Estimated by a model fitted to DFT

film of LiO (0001) (P63/mmc) on CrCl3 (0001) (R-3)
functional: ML-estimated r²SCAN+rVV10
ideal work of separation: 0.38 J/m^2